ML-r²SCAN+rVV10 gives cadmium beryllium telluride (CdBe$_2$Te$_3$) in Cc a hole mass of 0.50 m_e.
ML-RPBE predicts that the (211) face of radium lead oxide (Ra$_3$PbO) in Pm-3m has an adsorption energy of N by RPBE of 0.20 eV.
ML-r2SCAN meta-GGA gives barium strontium yttrium oxide (BaSrY$_4$O$_8$) in Pmc2$_1$ a mean lattice thermal conductivity with one isotope of each element at 300 K by the Boltzmann equation in r2SCAN of 3.7 W/(m K).
ML-r²SCAN with HSE06's shift gives amorphous In$_{26}$Te$_{60}$Ga$_{10}$Se$_4$ (remark: a learned potential made the glass; this method failed a lab check) an estimated Tauc gap of 0.87 eV.
ML-HSE06 hybrid DFT gives the (10-11) face of strontium gallium zirconium oxide (Sr$_3$Ga$_2$ZrO$_8$) in P-3m1 (from the bulk band edges) an ionization potential of 5.47 eV.
ML-r2SCAN meta-GGA gives the (211) face of neodymium niobium oxide (Nd$_2$NbO$_5$) in I4/m (from the bulk band edges) (remark: 4f levels left out) an ionization potential of 5.25 eV.
ML-r²SCAN+rVV10 with HSE06 band edges predicts that rhombohedral KPrO$_2$ (10-14)/tetragonal AlInAs$_2$ (100) [zincblende (110)] (remark: 4f levels left out) has a valence offset (film less substrate) of -1.75 eV.
ML-r2SCAN meta-GGA gives nickel titanium silicide (Ni$_2$TiSi) in P6$_3$/mmc a resistivity at 300 K of 50 μΩ cm.
an ML model of the study of adsorption in HSE06+D4 (starting from r²SCAN's structures) predicts that the (12-31) face of calcium nickel phosphide (Ca$_5$Ni$_9$P$_7$) in P-6 has an adsorption energy of O by HSE06+D4 of -0.98 eV.
ML-HSE06+SOC predicts that the In$_{0.375}$Al$_{0.1875}$Ga$_{0.4375}$As/In$_{0.3125}$Al$_{0.1875}$Ga$_{0.5}$As$_{0.4375}$P$_{0.5625}$ heterojunction on In$_{0.5}$Al$_{0.5}$As(001) (remark: this method failed a lab check) has an electron barrier from the first layer into the second of 0.32 eV.
ML-PBEsol+SOC gives intermetallic La$_2$CuAl in P2$_1$/m a resistivity at 300 K of 138 μΩ cm.
ML-r²SCAN on a learned potential's paths predicts that nitrogen vacancy hopping in calcium hafnium nitride (CaHf$_3$N$_4$) in Pm-3m (path: the easiest) has a migration barrier of 3.23 eV.
ML-r²SCAN with hybrid band edges predicts that a-Ge$_{0.6}$Sc$_{0.4}$O$_{1.8}$ on top of GaN (remark: a learned potential made the glass; this method failed a lab check) has an electron barrier of 1.47 eV.
ML-r2SCAN meta-GGA gives indium tin selenide (InSnSe$_3$) in R-3 a bulk modulus of 23.3 GPa.
ML-r2SCAN meta-GGA gives Ge and Ti on each other's sites in TiGeO4 in Cmmm (charge: 0) an energy to exchange two nearby atoms of -0.13 eV.
ML-r2SCAN meta-GGA predicts that intermetallic ZnRh$_6$Sn$_6$ in P4$_2$/nnm has a plasma frequency of 3.95 eV.
ML-r2SCAN meta-GGA gives intermetallic Ag$_5$AuCd$_4$ in Pmmm an estimated band gap of 0.00 eV.
ML-r²SCAN+rVV10 predicts that CoAl(110) on Al-ended Ti2AlN(0001) (211 MAX structure) (remark: this method failed a lab check) has a work of separation of 3.60 J/m².
ML-r2SCAN meta-GGA predicts that NaO$_5$PV in P1 (remark: without LO-TO splitting) has a highest zone-center phonon frequency of 1108 cm⁻¹.
ML-r²SCAN+rVV10 predicts that B-ended Ta$_2$B (001) with a Hf (0001) overlayer (remark: this method failed a lab check) has a work of separation of 4.83 J/m².
ML-r2SCAN meta-GGA predicts that the (011) face of AlPd$_7$Ti$_3$V$_5$W in Imm2 has a work function of 4.11 eV.
ML-HSE06+SOC predicts that the Al$_{0.125}$Ga$_{0.875}$Sb/InP heterojunction on GaSb(110) (remark: this method failed a lab check) has an electron barrier from the first layer into the second of -0.75 eV.
ML-r2SCAN meta-GGA predicts that a dilute Rh dopant in bcc Ta has a heat of solution from its element of -1.49 eV.
ML-HSE06 hybrid DFT predicts that amorphous Ge16Ga7Si77 (remark: a learned potential made the glass) has an estimated gap without tail states of 2.00 eV.